KMgH3 (R-3m) was studied in ML-r²SCAN, where its h⁺ polaron eff. mass equals 1.87 m₀.
NaCuHfSe3 (Cmcm, No. 63) was studied in ML-r²SCAN, where its ΔH_f (incl. SOC) equals -1.22 eV per atom.
Within ML-r2SCAN+U shifted to the HSE06 gap, PuMg5MnGeO11 (P213, No. 198) is found to have a long-wavelength refractive index of 1.95.
VMoIr2 (P4/mmm, No. 123) was studied in ML-r²SCAN, where its reflectivity at 550 nm equals 62.8 %.
Within ML-r²SCAN, TiLi4Cu (C2/m, No. 12) is found to have a free-carrier plasma energy without interband screening of 2.80 eV.
Na2Ba6Cr2Pd2O17 (P63/mmc, No. 194) was studied in ML-r2SCAN shifted to the HSE06 gap, where its direct absorption edge (α = 1 μm⁻¹) equals 2.68 eV.
A neutral vacancy on the Cd sublattice (V_Cd) in chalcopyrite cadmium silicon phosphide (Cd-rich) was studied in ML-r²SCAN, where its defect formation energy without geometry optimisation equals 3.57 eV.
Within ML-r2SCAN+rVV10 and r2SCAN, Ba4CeAs4 (P42/nmc, No. 137) is found to have a h⁺ polaron eff. mass of 1.34 m₀.